Machine-learning estimates, not calculations

formula & symmetry & case & functional & remark & result \\
\hline
ordered Hf0.5Zr0.5O2 & Pc & interstitial N (N_i) diffusion, ordered ferroelectric, singly negative & ML-predicted r²SCAN & - & migration barrier 0.99 eV \\
4H-silicon carbide & - & Sc–Mn complex (Sc_Si–Mn_i) & ML-estimated HSE & shallow levels aren't counted & transition level below conduction band (+2/+1) 2.56 eV \\
diamond cubic silicon & - & Ag–Co complex (Ag_Si–Co_i) & estimated HSE & - & binding energy (positive if they attract) (between neutral defects) 1.4 eV \\
2H-molybdenum disulphide & - & F–Y complex (F_S–Y_Mo) & ML-estimated HSE & - & binding energy (positive if they attract) (F_S(0) + Y_Mo(-1) → F_S–Y_Mo(-1)) 1.74 eV \\
hexagonal lanthana & P-3m1 & Ag–vacancy complex (Ag_La–V_La) & estimated HSE & shallow levels aren't counted & transition level above valence band (-1/-2) 1.45 eV \\
rutile germania & P4_2/mnm & Cl–H complex (Cl_i–H_i) & ML-estimated HSE & shallow levels aren't counted & transition level below conduction band (+2/0) 1.25 eV \\
β-gallium(III) oxide & C2/m & Br–Nb complex (Br_O–Nb_Ga) & estimated HSE & shallow levels aren't counted & transition level above valence band (+2/+1) 3 eV \\
theta-aluminum oxide & - & pair made of substitutional Na on the Al site and vanadium at an interstitial site & ML-HSE & shallow levels aren't counted & transition level above valence band (0/-1) 4.71 eV \\
monoclinic zirconium dioxide & P2_1/c & La–Cr complex (La_Zr–Cr_i) & ML-estimated HSE & - & binding energy (positive if they attract) (La_Zr(-1) + Cr_i(+1) → La_Zr–Cr_i(0)) 0.5 eV \\
WS2 & P63/mmc & Bi migration by the interstitial mechanism, bulk 2H, charge +1 & surrogate HSE & - & migration barrier 1.27 eV \\
wurtzite beryllia & - & Li–F complex (Li_Be–F_i) & ML-HSE & - & binding energy (positive if they attract) (Li_Be(-1) + F_i(+1) → Li_Be–F_i(0)) 1.62 eV \\
α-stannous oxide & P4/nmm & Cd–Ta complex (Cd_Sn–Ta_Sn) & ML-HSE & shallow levels aren't counted & transition level above valence band (+1/-1) 0.19 eV \\
h-boron nitride & P6_3/mmc & Cl–Mn complex (Cl_N–Mn_B) & ML-estimated HSE & - & binding energy (positive if they attract) (Fermi level at the valence band's top) -0.74 eV \\
rutile titania & - & Be–Co complex (Be_Ti–Co_i) & ML-HSE & - & binding energy (positive if they attract) (Be_Ti(0) + Co_i(+3) → Be_Ti–Co_i(+3)) 1.21 eV \\
InGaZnO4 & P2/m & Al on Ga's site next to interstitial Cr, an ordered alloy & ML-HSE & - & binding energy (positive if they attract) (Al_Ga(0) + Cr_i(+2) → Al_Ga–Cr_i(+2)) 0.1 eV \\
molybdenum & Im-3m & V_Mo-mediated Ba_Mo diffusion, bcc & surrogate r²SCAN & - & migration barrier 1.94 eV \\
gallium(III) arsenide & F-43m & interstitial Hf (Hf_i) diffusion, zinc-blende, doubly positive & estimated r²SCAN & - & migration barrier 1.84 eV \\
diamond-cubic germanium & - & N–Co complex (N_Ge–Co_i) & ML-predicted HSE & - & binding energy (positive if they attract) (N_Ge(-1) + Co_i(+1) → N_Ge–Co_i(0)) 1.14 eV \\
hafnium orthosilicate & I4_1/amd & Ga–vacancy complex (Ga_Hf–V_O) & ML-HSE & - & binding energy (positive if they attract) (Ga_Hf(-1) + v_O(+2) → Ga_Hf–v_O(+1)) 1.62 eV \\
hafnia & Pca2_1 & As–Li complex (As_O–Li_Hf) & ML-HSE & - & binding energy (positive if they attract) (As_O(+5) + Li_Hf(-3) → As_O–Li_Hf(+2)) 5.09 eV \\
zinc blende ZnTe & - & N–Sc complex (N_Te–Sc_Zn) & surrogate HSE & - & binding energy (positive if they attract) (N_Te(-1) + Sc_Zn(+1) → N_Te–Sc_Zn(0)) 0.78 eV \\
cubic scandia & - & Ca–vacancy complex (Ca_Sc–V_Sc) & ML-predicted HSE & - & binding energy (positive if they attract) (Ca_Sc(-1) + v_Sc(+2) → Ca_Sc–v_Sc(+1)) 1.18 eV \\
rhombohedral LAO & R-3c & C–Mg complex (C_La–Mg_Al) & ML-HSE & shallow levels aren't counted & transition level below conduction band (0/-2) 1.71 eV \\
boron arsenide & F-43m & interstitial H (H_i) diffusion, zinc-blende, singly negative & ML-r²SCAN & - & migration barrier 1.12 eV \\
alpha-quartz silicon dioxide & - & Fe–P complex (Fe_Si–P_Si) & surrogate HSE & - & binding energy (positive if they attract) (Fe_Si(0) + P_Si(+1) → Fe_Si–P_Si(+1)) 0.31 eV \\
rock salt magnesia & - & Hf–Na complex (Hf_Mg–Na_Mg) & estimated HSE & - & binding energy (positive if they attract) (between neutral defects) 6.04 eV \\
C & Fd-3m & Cl on C's site next to Sn on C's site & ML-estimated HSE & shallow levels aren't counted & transition level above valence band (+1/0) 2.98 eV \\
wurtzite gallium(III) nitride & P6_3mc & Be–Be complex (Be_i–Be_i) & ML-HSE & - & binding energy (positive if they attract) (Be_i(+2) + Be_i(+2) + 2 e⁻ → Be_i–Be_i(+2)) -0.2 eV \\
disilicon dinitride oxide & Cmc2_1 & interstitial vanadium diffusion, orthorhombic, singly positive & surrogate HSE & - & migration barrier 0.51 eV \\
bixbyite indium(III) oxide & Ia-3 & Ti–Li complex (Ti_In–Li_i) & estimated HSE & - & binding energy (positive if they attract) (Fermi level at the conduction band's bottom) -0.24 eV \\
zinc blende Si0.5Ge0.5 & F-43m & B–Sb complex (B_Ge–Sb_Ge), an ordered alloy & estimated HSE & - & binding energy (positive if they attract) (between neutral defects) 1.42 eV \\
tetragonal STO & I4/mcm & Al–S complex (Al_Ti–S_O) & ML-predicted HSE & - & binding energy (positive if they attract) (between neutral defects) 0.86 eV \\